Machine-learning estimates, not calculations

ML-predicted HSE06 gives interstitial N diffusion in YF3 (Pnma) (orthorhombic, charge -1) a kinetic barrier to long-range diffusion of 0.83 eV.
estimated r2SCAN predicts that interstitial Mo diffusion in GaSb (F-43m) (zinc-blende, charge +3) has a migration energy of 1.38 eV.
estimated HSE06 predicts that vanadium migration by the interstitial mechanism in C (Fd-3m) (diamond-cubic, charge +2) has a migration barrier of 2.29 eV.
ML-r2SCAN predicts that interstitial Zn atoms, q = +1 in Si3N4 (β-phase) has a migration barrier of 0.13 eV.